Machine-learning estimates, not calculations

With ML-predicted HSE06, we obtain for a single Ti atom replacing Hf and Sr on the Hf sublattice on neighbouring sites in Hf0.5Zr0.5O2 in hafnia's polar orthorhombic form, with Hf and Zr in alternate (001) planes (remark: shallow levels aren't counted) a ε(0/-2) above the valence band maximum of 1.36 eV.
Calculations on an As atom occupying a Si site next to Ca on the Si site in sinoite (Si2N2O) with ML-predicted HSE06 (remark: shallow levels aren't counted) yield an energy of the +1/0 transition above the valence band top of 1.05 eV.
Calculations on Zr on Hf's site next to interstitial Ni in monoclinic HfO2 with ML-HSE06 (remark: shallow levels aren't counted) yield a thermodynamic +1/0 level above the valence band of 3.26 eV.
Calculations on a complex of a Cl_O substitution and indium substituting for titanium in rutile TiO2 with estimated HSE06 (remark: shallow levels aren't counted) yield a +4/+2 level relative to the VBM of 0.37 eV.